Estimates, from a fitted model

SnAgLa₃Te₇ (ML-estimated band gap: 1.5 electron volts)
The ML-estimated band gap E_g exhibited by B₀.₈₉Fe₀.₁₁P₀.₅₅₆Sb₀.₄₄₄ is 1.5 eV.
Rb₂GeCdS₄ has an ML-estimated forbidden gap of approximately 3.0 eV.
The ML-estimated band gap E_g of CuSbS₁.₄Te₀.₆ (Pnma) is 1.0 eV (room temperature).
Correction: the ML-estimated band gap of Cu₀.₂Tl₀.₈Se is 0.92 eV.
Moreover, Te0.8S0.2 has an ML-estimated E_g of 0.79 electron volts.